Estimated by a model fitted to DFT

{"formula": "CuAu-type InGaAs2", "case": "Hf on Ga's site next to interstitial F, an ordered alloy", "xc": "surrogate HSE06", "complex binding energy, Hf_Ga(+1) + F_i(-1) → Hf_Ga–F_i(0) [eV]": 0.66}
{"formula": "anatase TiO2", "case": "Ni at an interstitial site immediately neighbouring one Re atom in place of a host Ti atom", "xc": "ML-predicted HSE06", "binding energy associated with Re_Ti(+3) + Ni_i(+2) → Re_Ti–Ni_i(+5) [eV]": -0.67}
{"formula": "Si2N2O", "sg": "Cmc21", "case": "substitutional Al on the Si sublattice next to a P atom occupying an O site", "xc": "ML-predicted HSE06", "remark": "shallow levels aren't counted", "-1/-2 level relative to the VBM [eV]": 3.61}
{"formula": "C (carbon)", "sg": "#227", "case": "complex formed by the vanadium interstitial and the H interstitial", "xc": "ML-hybrid DFT (HSE06)", "remark": "shallow levels aren't counted", "trap level E_t − E_v (+/0) [eV]": 3.22}